Machine-learning estimates, not calculations

With estimated HSE06 hybrid DFT, we obtain for migration of the Mo interstitial in β-Ga2O3 [C2/m, no. 12] (singly positive) a migration barrier of 0.84 eV.

With estimated HSE06 hybrid DFT, we obtain for Nb on Mo's site next to interstitial Li in 2H-MoS2 [P63/mmc] a binding energy (positive if they attract) (Nb_Mo(-1) + Li_i(+1) → Nb_Mo–Li_i(0)) of 0.37 eV.

Calculations on Lu on the Ga site complexed with La on the Ga site in α-GaN with ML-HSE06 hybrid DFT yield a binding energy (positive if they attract) (La_Ga(0) + Lu_Ga(0) → La_Ga–Lu_Ga(0)) of -0.03 eV.

With estimated HSE06 hybrid DFT, we obtain for Zr on the Al site complexed with S on the O site in alpha-Al2O3 a binding energy (positive if they attract) (between neutral defects) of 0.31 eV.

Calculations on interstitial Na complexed with interstitial F in rutile GeO2 [P42/mnm, no. 136] with ML-HSE06 hybrid DFT yield a binding energy (positive if they attract) (F_i(-1) + Na_i(+1) → F_i–Na_i(0)) of 0.82 eV.

With ML-estimated HSE06 hybrid DFT, we obtain for Na on the Si site complexed with Al on the Si site in quartz (O2Si) [P3221, no. 154] (remark: shallow levels aren't counted) a transition level above valence band (+2/+1) of 0.2 eV.

With ML-HSE06 hybrid DFT, we obtain for interstitial H complexed with interstitial Fe in α-OSn a binding energy (positive if they attract) (Fe_i(+2) + H_i(+1) → Fe_i–H_i(+3)) of -0.19 eV.

With ML-predicted HSE06 hybrid DFT, we obtain for interstitial K complexed with Ge on the Al site in wurtzite AlN [P63mc, no. 186] (remark: shallow levels aren't counted) a transition level above valence band (-1/-2) of 5.5 eV.

With estimated HSE06 hybrid DFT, we obtain for interstitial F complexed with Ca on the Sn site in rutile O2Sn [P42/mnm, no. 136] (remark: shallow levels aren't counted) a transition level above valence band (-1/-2) of 1.48 eV.

With ML-estimated HSE06 hybrid DFT, we obtain for Hf on O's site next to a vacancy of O in monoclinic HfO2 [P21/c] (remark: shallow levels aren't counted) a transition level above valence band (+6/+4) of 2.64 eV.

With ML-estimated r2SCAN meta-GGA, we obtain for migration of the Lu_N–V_N pair in rock salt NTi [Fm-3m, no. 225] a migration barrier of 3.8 eV.

With ML-HSE06 hybrid DFT, we obtain for interstitial O complexed with interstitial Na in diamond cubic Si a binding energy (positive if they attract) (Fermi level at the conduction band's bottom) of 0.35 eV.

With estimated HSE06 hybrid DFT, we obtain for I on O's site next to Sn on Si's site in ZrSiO4 [I41/amd] a binding energy (positive if they attract) (I_O(+2) + Sn_Si(0) → I_O–Sn_Si(+2)) of 0.47 eV.

Calculations on N migration by the vacancy mechanism in GaP [F-43m] (zinc-blende, on P's site, paired with a vacancy of P, charge -1) with ML-predicted r2SCAN meta-GGA yield a migration barrier of 2.67 eV.

With ML-HSE06 hybrid DFT, we obtain for interstitial Na complexed with interstitial F in monoclinic O2Zr [P21/c, no. 14] a binding energy (positive if they attract) (F_i(-1) + Na_i(+1) → F_i–Na_i(0)) of 0.64 eV.

With estimated HSE06 hybrid DFT, we obtain for a substitutional Sn dopant complexed with a substitutional Ga dopant in cubic C [Fd-3m, no. 227] a binding energy (positive if they attract) (Ga_C(-1) + Sn_C(0) → Ga_C–Sn_C(-1)) of -2.42 eV.

Calculations on Ta on the Si site complexed with Bi on the C site in 4H-CSi with ML-predicted HSE06 hybrid DFT (remark: shallow levels aren't counted) yield a transition level below conduction band (+1/0) of 1.14 eV.

Calculations on Ag on In's site next to Si on In's site in bixbyite In2O3 [Ia-3] with ML-predicted HSE06 hybrid DFT yield a binding energy (positive if they attract) (Ag_In(-1) + Si_In(+1) → Ag_In–Si_In(0)) of 0.98 eV.

Calculations on vanadium migration by the interstitial mechanism in CdTe [F-43m] (zinc-blende, charge 0) with ML-estimated r2SCAN meta-GGA yield a migration barrier of 0.62 eV.

With ML-r2SCAN meta-GGA, we obtain for W migration by the interstitial mechanism in HfSiO4 [I41/amd] (zircon-type, charge 0) a migration barrier of 1.07 eV.

With ML-HSE06 hybrid DFT, we obtain for Li on the In site complexed with Be on the Ga site in CuAu-type As2GaIn (long-range-ordered alloy) (remark: shallow levels aren't counted) a transition level above valence band (0/-1) of 0.13 eV.

With ML-predicted HSE06 hybrid DFT, we obtain for Sc on Ga's site next to Y on Ga's site in zinc-blende GaAs [F-43m] a binding energy (positive if they attract) (Fermi level at mid-gap) of -0.01 eV.

With ML-estimated HSE06 hybrid DFT, we obtain for Mg on the Ti site complexed with B on the Ti site in anatase (O2Ti) (remark: shallow levels aren't counted) a transition level below conduction band (0/-1) of 2.56 eV.

Calculations on Mg on W's site next to O on Se's site in 2H-WSe2 [P63/mmc] with ML-estimated HSE06 hybrid DFT yield a binding energy (positive if they attract) (between neutral defects) of 0.86 eV.

Calculations on interstitial Li complexed with interstitial Cu in zincite (OZn) with ML-predicted HSE06 hybrid DFT yield a binding energy (positive if they attract) (between neutral defects) of -0.27 eV.

Calculations on migration of the F interstitial in zinc blende SZn [F-43m, no. 216] (singly positive) with ML-r2SCAN meta-GGA yield a migration barrier of 1.31 eV.

With surrogate HSE06 hybrid DFT, we obtain for interstitial Mn complexed with P on the Si site in β-N4Si3 (remark: shallow levels aren't counted) a transition level above valence band (-1/-2) of 4.68 eV.

Calculations on interstitial H complexed with Ge on the Ti site in tetragonal O3SrTi [I4/mcm, no. 140] with ML-HSE06 hybrid DFT yield a binding energy (positive if they attract) (Fermi level at the conduction band's bottom) of -0.03 eV.

Calculations on a Ge vacancy complexed with Bi on the Si site in zinc blende GeSi (long-range-ordered alloy) with surrogate HSE06 hybrid DFT (remark: shallow levels aren't counted) yield a transition level above valence band (-1/-2) of 0.98 eV.